{"compound": "β-Al0.5Sc0.25Ga1.25S3/β-Al1.5In0.25Ga0.25O3, pseudomorphic on β-Al0.25Ga1.75O3(010)", "method": "an ML model of a dielectric-dependent hybrid+SOC", "remark": "this method failed a lab check", "valence band lineup (β-Al0.5Sc0.25Ga1.25S3 measured from β-Al1.5In0.25Ga0.25O3) [eV]": 0.3}
{"compound": "orthorhombic TiCeSbTe", "space_group": "Pmc21, #26", "system": "diffusion of interstitial cerium, path: the easiest", "method": "ML-r²SCAN+rVV10 on a learned potential's paths", "Em [eV]": 1.0}
{"compound": "trigonal PdNi2Zr2", "space_group": "P-31m, #162", "method": "ML-r²SCAN", "bulk resistivity at room temperature [uOhm cm]": 35}
{"compound": "melt-quenched amorphous Fe75W11B14", "method": "ML-r²SCAN", "remark": "a learned potential made the glass", "formation energy relative to the pure elements [eV per atom]": 0.1}